- a-(La2O3)0.326(Bi2O3)0.225(GeO2)0.341(SiO2)0.109: ML-r²SCAN with HSE06's shift (remark: a learned potential made the glass; this method failed a lab check) predicted Tauc gap 3.9 eV